Within ML-r²SCAN+rVV10, bilayer Pd3Pb2Te2 (remark: this method failed a lab check) is found to have a work of adhesion (Wad) of 0.572 J/m².
a (101)-oriented Bi3SrBa6KSe3 surface (I-42m, tetragonal) was studied in ML-r²SCAN+rVV10, where its γ_surf equals 0.56 J/m².
Within ML-r²SCAN, amorphous 57Al2O3-29.9Ta2O5-13.1SiO2 (mol%) (remark: a learned potential made the glass) is found to have a formation energy of -3.04 eV per atom.
PtCoGaSr3O9 (P3m1, trigonal) was studied in ML-HSE, where its predicted electronic band gap equals 0.05 eV.
Within ML-RPBE, a (105)-oriented Ge2Pt3 surface (I4/mmm, tetragonal) is found to have a work function φ of 4.70 eV.
Within ML-r²SCAN+rVV10, the (11-1) surface of La12Co5S (C2/m) is found to have a work function φ of 2.71 eV.
Within ML-r²SCAN with HSE06 band edges, a gallium vacancy (V_{Ga}) in SnGaAgTe4 (I-4, tetragonal) (at the chemical potential limit most favorable to the defect) (remark: further charges may be stable) is found to have an E_form (EF at midgap) of 1.29 eV.
Within ML-HSE, C4H8O2S2 (P2_1/c, monoclinic) is found to have a predicted electronic band gap of 5.60 eV.